Estimated by a model fitted to DFT

crystal & method & remark & W_sep [J/m2] \\
\hline
Pm-3m NdB6(111) on Pm-3n Nb3Au(110) & ML-predicted r²SCAN+rVV10 & - & 3.28 \\
R-3 CrCl3(0001) on P63/mmc K3Sb(0001) & ML-predicted r²SCAN+rVV10 & - & 0.31 \\
fcc Pt(111) covered by tetragonal SrNb4O6(001) & ML-predicted r²SCAN+rVV10 & - & 2.32 \\
Sr2TiO4(001) with a Cu(001) overlayer & ML-predicted r²SCAN+rVV10 & this method failed a lab check: a work of adhesion's change between two substrates & 1.07 \\
fcc Ag(110) covered by α-Ga(111) & ML-predicted r²SCAN+rVV10 & - & 1.86 \\
P63mc InN(10-10) on I41/a BaMoO4(101) & ML-predicted r²SCAN+rVV10 & - & 0.9 \\
orthorhombic Cr3C2(001) covered by L12 CuAu3(110) & ML-predicted r²SCAN+rVV10 & - & 3.09 \\
R-3m NaHF2(01-12) on Cmcm Ca3VN3(010) & ML-predicted r²SCAN+rVV10 & - & 0.71 \\
L12 VRh3(100) covered by cubic HfN(100) & ML-predicted r²SCAN+rVV10 & - & 3.67 \\
rutile RuO2(100) covered by orthorhombic Ag3Sn(021) & ML-predicted r²SCAN+rVV10 & - & 1.21 \\
cubic AlAs(110) covered by rhombohedral BaGeF6(01-12) & ML-predicted r²SCAN+rVV10 & - & 0.47 \\
zinc-blende AlSb(110) covered by half-Heusler DyNiSb(110) & ML-predicted r²SCAN+rVV10 & - & 1.68 \\